Machine-learning estimates, not calculations

tetragonal Ta5Si3(110)/cubic Ni(110); estimated r²SCAN+rVV10; interface separation energy 5.23 J/m^2